Predictions of a model fitted to DFT for known or invented materials.

formula	symmetry	case	method	result
CaEuCr2O8	I-4m2	-	ML-r2SCAN	magnon bandwidth 1.60 meV
Ca3Y2Al5Pd10Au5	C222, orthorhombic	-	ML-r2SCAN	resistivity times mean free path 18.1 ×10⁻¹⁶ Ω m²
NiAl2TeO6	C2/c, monoclinic	-	ML-r2SCAN+U shifted to the HSE06 gap	onset of direct absorption at 1 per μm 4.22 eV
Na8Li5ScCu4S10	Cm, monoclinic	evaluated at temperature T = 300 K	ML-r2SCAN	frequency below which heat is carried (50%) 44.6 cm-1
C18H12Br2Cl4N2	R3	-	ML-r2SCAN+rVV10	predicted least direct gap 3.59 eV
InNi2SnPdAu3	P-6m2, hexagonal	-	ML-r2SCAN	plasmonic quality −ε1/ε2 at 633 nm 0.31
GeZr3O8	I-42m	-	ML-r2SCAN	widest phonon gap 23 cm-1
YAl3Co3Ag7O14	P2, monoclinic	-	ML-r2SCAN	electron mass (along c) 0.89 m_e